Machine-learning estimates for possibly hypothetical materials.

a-WO3–HfO2–ZrO2 (71 mol% WO3, 20 mol% HfO2, 9 mol% ZrO2); ML-r2SCAN with HSE06's shift (remark: a learned potential made the glass; this method failed a lab check); predicted Tauc gap: 4.1 eV
Ca2Pb7O16 [R-3]; ML-DFT-r2SCAN; mean κ_lat at 300 K with no phonon–isotope scattering (r2SCAN phonon BTE): 3.1 W m⁻¹ K⁻¹
Ca2Gd2O5 [Cmcm, No. 63]; ML-DFT-r2SCAN (remark: without LO-TO splitting); highest phonon wavenumber at q = 0 (without LO–TO splitting): 583 1/cm
La2Ni5P2Pt3Rh [P4/mmm], (001) surface; ML-DFT-r2SCAN; E_vac − EF: 2.9 eV
a-SiBAlOxNy (Si:B:Al = 90:7:3, O:N = 61:39); ML-r2SCAN+rVV10 (remark: a learned potential made the glass); ρ: 2.6 g/cc
Ca3O(CO4) [I4/mcm, No. 140]; ML-DFT-r2SCAN; me*: 1.1 m_0
ErTi2VN2 [P6_3/mmc, No. 194]; ML-DFT-PBEsol; resistivity ρ at 300 K: 56 μΩ·cm
Cu2ZnSnS4(100) (I-4) covered by Ta2C(10-10) (P-3m1), coincidence cell 2; ML-r2SCAN+rVV10 (remark: this method failed a lab check); work of separation: 3.6 J/m²